Surrogate-model predictions

At the ML-estimated HSE level, Ca on Hf's site next to interstitial Ni in HfO2 in Pca21 shows a binding energy (positive if they attract) (Ca_Hf(-2) + Ni_i(+2) → Ca_Hf–Ni_i(0)) of 1.2 eV. At the surrogate HSE level, the Sr-F pair (Sr_Al–F_i) in α-Al2O3 in No. 167 shows a binding energy (positive if they attract) (Sr_Al(+1) + F_i(+1) → Sr_Al–F_i(+2)) of 0.89 eV. At the estimated HSE level, vanadium (V, which isn't a vacancy) on C's site next to Zn on Si's site in 4H-SiC in P63mc shows a binding energy (positive if they attract) (vanadium_C(+1) + Zn_Si(-1) → vanadium_C–Zn_Si(0)) of 2.31 eV. According to ML-estimated HSE, the Cd-vacancy pair (CdSi–VSi) in α-quartz SiO2 has a binding energy (positive if they attract) (Cd_Si(+1) + v_Si(0) + h⁺ → Cd_Si–v_Si(+2)) of 3.71 eV.